crystal	symmetry	system	theory	formation energy of a pair of neighbouring anti-site defects [eV]
niobium platinum silicide (Nb₃PtSi₄)	P2₁/m, No. 11	single Nb ↔ Pt site swap, charge: 0	ML-r2SCAN meta-GGA	1.95